Surrogate-model predictions

{"formula": "Fm-3m NdS(100) on Fm-3m LiI(110)", "xc": "surrogate r2SCAN+rVV10", "remark": "this method failed a lab check: work of separation", "work of separation [J m-2]": 0.5}
{"formula": "MoB₂ (10-11)/ZnCO₃ (10-14) interface", "xc": "surrogate r2SCAN+rVV10", "remark": "this method failed a lab check: work of separation", "work of separation [J m-2]": 1.3}
{"formula": "Pt₅Se₄ (001)/TaSi₂ (10-10) interface", "xc": "surrogate r2SCAN+rVV10", "work of separation [J m-2]": 2.6}
{"formula": "NdZn (110)/HoTl (100) interface", "xc": "surrogate r2SCAN+rVV10", "work of separation [J m-2]": 2.3}
{"formula": "Cmc21 Zn2PN3(100) on R-3m NaInSe2(10-14)", "xc": "surrogate r2SCAN+rVV10", "work of separation [J m-2]": 0.6}
{"formula": "Pm-3m ThTe(111) on I4/mmm In(001)", "xc": "surrogate r2SCAN+rVV10", "work of separation [J m-2]": 1.9}
{"formula": "LaPt₂ (110)/Ba₃SnO (110) interface", "xc": "surrogate r2SCAN+rVV10", "work of separation [J m-2]": 1.8}
{"formula": "ZrRu (100)/ZrS₃ (001) interface", "xc": "surrogate r2SCAN+rVV10", "remark": "this method failed a lab check: work of separation", "work of separation [J m-2]": 3.7}
{"formula": "body-centered cubic W (100)/YbSi₂ (10-11) interface", "xc": "surrogate r2SCAN+rVV10", "work of separation [J m-2]": 3.9}
{"formula": "Pt₃Te₄ (0001)/TaS₂ (0001) interface", "xc": "surrogate r2SCAN+rVV10", "work of separation [J m-2]": 0.4}
{"formula": "P4/mmm FePt(001) on P63/mmc Zn(0001)", "xc": "surrogate r2SCAN+rVV10", "work of separation [J m-2]": 3.6}
{"formula": "rock-salt NbN (100)/NdTe (100) interface", "xc": "surrogate r2SCAN+rVV10", "work of separation [J m-2]": 1.3}
{"formula": "Zr₅Te₄ (110)/CaPtO₃ (011) interface", "xc": "surrogate r2SCAN+rVV10", "remark": "this method failed a lab check: work of separation", "work of separation [J m-2]": 2.3}
{"formula": "Th₃N₄ (0001)/Ga₃PO₇ (11-20) interface", "xc": "surrogate r2SCAN+rVV10", "work of separation [J m-2]": 2.1}
{"formula": "TaN (10-10) [P-6m2]/TmTl (100) interface", "xc": "surrogate r2SCAN+rVV10", "work of separation [J m-2]": 3.1}
{"formula": "CoSi (111)/AlB₂ (0001) interface", "xc": "surrogate r2SCAN+rVV10", "work of separation [J m-2]": 4.3}
{"formula": "WSi₂ (001)/Dy₂O₂Te (101) interface", "xc": "surrogate r2SCAN+rVV10", "remark": "this method failed a lab check: work of separation", "work of separation [J m-2]": 1.4}
{"formula": "P42/mnm RuO2(100) on P21/m ZrSe3(001)", "xc": "surrogate r2SCAN+rVV10", "remark": "this method failed a lab check: work of separation", "work of separation [J m-2]": 0.3}
{"formula": "Re (0001)/La₂SiO₅ (010) interface", "xc": "surrogate r2SCAN+rVV10", "remark": "this method failed a lab check: work of separation", "work of separation [J m-2]": 1}
{"formula": "BAs (110)/Ag₂SeO₄ (011) interface", "xc": "surrogate r2SCAN+rVV10", "work of separation [J m-2]": 1.1}
{"formula": "Rh₂O₃ (100)/Ho₂O₃ (100) interface", "xc": "surrogate r2SCAN+rVV10", "work of separation [J m-2]": 1.6}
{"formula": "Ni (110)/Bi₂O₂Se (103) interface", "xc": "surrogate r2SCAN+rVV10", "remark": "this method failed a lab check: work of separation", "work of separation [J m-2]": 1.9}
{"formula": "CaCN₂ (01-12)/CaTe (100) interface", "xc": "surrogate r2SCAN+rVV10", "work of separation [J m-2]": 0.4}
{"formula": "Pd (111)/RbHoS₂ (0001) interface", "xc": "surrogate r2SCAN+rVV10", "remark": "this method failed a lab check: work of separation", "work of separation [J m-2]": 0.5}
{"formula": "R-3c AlF3(10-14) on P4/nmm AgLaOS(102)", "xc": "surrogate r2SCAN+rVV10", "work of separation [J m-2]": 1}
{"formula": "BaSnO₃ (100)/CuBr (100) interface", "xc": "surrogate r2SCAN+rVV10", "work of separation [J m-2]": 0.9}
{"formula": "P4/nmm InBi(001) on Fm-3m Al(100)", "xc": "surrogate r2SCAN+rVV10", "work of separation [J m-2]": 0.8}
{"formula": "NaI (110)/RuSi (110) interface", "xc": "surrogate r2SCAN+rVV10", "work of separation [J m-2]": 0.7}
{"formula": "Cu (001)/Ru-ended caesium chloride-type RuSi (111) interface", "xc": "surrogate r2SCAN+rVV10", "remark": "this method has passed no lab check, and failed one on pairs that react", "work of separation [J m-2]": 3.2}
{"formula": "cubic TaN (100)/Pa (101) interface", "xc": "surrogate r2SCAN+rVV10", "work of separation [J m-2]": 3.6}
{"formula": "TiGa₃ (001)/SiSe₂ (010) interface", "xc": "surrogate r2SCAN+rVV10", "remark": "this method failed a lab check: work of separation", "work of separation [J m-2]": 0.8}
{"formula": "I4/mmm TiAl3(001) on Pnma NdGaO3(001)", "xc": "surrogate r2SCAN+rVV10", "remark": "this method failed a lab check: work of separation", "work of separation [J m-2]": 2.2}